Estimates from a network trained on simulations for known or invented materials (not calculations)

ML-r2SCAN run on hexagonal InMo3N6 (space group P63/mcm), (11-24) face finished: work function Φ = 5.38 eV
ML-r2SCAN+rVV10 run on Hf(0001) on GeO2(101) (rutile structure) (remark: this method failed a lab check) finished: work of separation = 5.03 J/m^2
ML-r2SCAN+rVV10 run on Pt (111)/anatase-type TiO2 (001) stack (remark: this method failed a lab check) finished: work of separation = 1.19 J/m^2
ML-r2SCAN run on hexagonal Sc2WAl3 (space group P63/mmc) finished: estimated electronic band gap = 0.00 eV
ML-r2SCAN run on hexagonal Ta2Ti3NbTc3C8 (space group P63mc) finished: electron-phonon resistivity at 300 K = 83 μΩ-cm
ML-r2SCAN+rVV10 run on Cu2AgP2 (space group P21/c), (012) surface finished: work function Φ = 5.02 eV
ML-r2SCAN run on hexagonal tungsten diboride (space group P63/mmc) finished: orientation-averaged linear expansion coefficient α(300 K) = 4.5 ppm/°C
ML-RPBE run on tetragonal Ni4Sn (space group I4/m), (121) face finished: energy of hydrogen adsorption with the revised Perdew–Burke–Ernzerhof (RPBE) functional = -0.54 eV
ML-r2SCAN+rVV10 run on Pt (001)/SrMoO4 (001) stack (remark: this method failed a lab check) finished: work of separation = 0.83 J/m^2
ML-r2SCAN, quasi-harmonic to first order run on orthorhombic Gd2Ti4FeIr (space group Cmcm) finished: mean linear thermal expansion coefficient at 300 K from r2SCAN = 8.9 ppm/°C
ML-r2SCAN run on triclinic Mg2ScNbSi2O10 (space group P-1), (110) face finished: surface energy σ = 0.92 J/m^2
ML-LDA run on tetragonal TiPt (space group P4/mmm), (100) face finished: work function Φ = 4.57 eV